ML estimates for materials that may not exist

## Ba2SrThCd2InAs5 [P-1]
ML-HSE results
predicted band gap: 0.90 eV

## rhombohedral LaYSr2Ni8 [R3m]
ML-r²SCAN results
formation energy: -0.13 eV per atom

## W host with Ge solute at T = 500 K
ML-r²SCAN results
free energy of segregation to grain boundaries: -1.52 eV

## TiAg2Al5 [P4/m]
ML-r²SCAN results
formation energy: -0.18 eV per atom

## In0.9375Ga0.0625As0.9375Sb0.0625/In0.0625Al0.9375As0.125P0.875 heterojunction on a (001) GaAs0.1875P0.8125 substrate
ML-HSE06+SOC results
remark: this method failed a lab check
hole barrier from the first layer into the second: 1.48 eV

## trigonal GdTi2N3 [P-3m1]
ML-r²SCAN results
resistivity at 300 K: 38.2 μΩ cm

## α-BiTaO4(010)/M'-GdTaO4(001)
ML-r²SCAN+rVV10 results
remark: this method failed a lab check
work of separation: 0.56 J/m²

## EuNpW3O10 [I4/mmm], (101) surface
ML-r²SCAN results
surface energy: 1.15 J/m²